amorphous Zr67Zn14Sn10Fe9 oxide was studied in ML-r2SCAN+rVV10 (remark: a learned potential made the glass), where its formation energy equals -3.15 eV/atom.